Learned estimates of DFT results for known or invented materials (not first-principles results)

ML-r²SCAN run on CaMg₂Os₃ (space group P4/mmm) finished: bulk modulus = 89 GPa
ML-r²SCAN run on Dy3Rh4Ge13 (space group Pm-3n) (remark: 4f levels left out) finished: predicted band gap = 0.00 eV
ML-r²SCAN run on AlBCa₂O₅ (space group Pbam) finished: shear modulus = 74 GPa
ML-r²SCAN run on Gd4AlO2 (space group Cmcm), (023) surface finished: surface energy = 1.05 J/m²
ML-evGW0 run on C₃O₆Sc₂ (space group R3̄c) finished: predicted band gap = 6.72 eV
ML-r2SCAN+rVV10 run on Ag₂Fe (space group Immm), (013) surface plane finished: work function = 4.41 eV
ML-r²SCAN run on amorphous hafnium-zirconium-selenium (50 at.% Hf, 40 at.% Zr and 10 at.% Se) (remark: a learned potential made the glass) finished: static dielectric constant = 18.0
ML-r²SCAN run on GaAs(100)–Y₅Sn₃ interface finished: interface energy = -0.95 J/m²
an ML model of the study of adsorption in HSE06+D4 (starting from r2SCAN's structures) run on NbO₃Sr (space group Pm3̄m), (100) surface plane finished: adsorption energy of OH by HSE06+D4 = -2.13 eV
ML-r2SCAN+rVV10 run on Na₂S₁₂Zn₁₁ (space group P4̄m2) finished: electron effective mass = 0.229 electron masses
ML-r2SCAN+rVV10 with HSE06 band edges run on I-4 ZnAl2Te4(100) on P-4m2 CdZnTe2(001) [zincblende (100)] finished: valence offset (film less substrate) = -1.23 eV
ML-r²SCAN run on PtGe2 on AlAs(001) finished: interface energy = 0.70 J/m²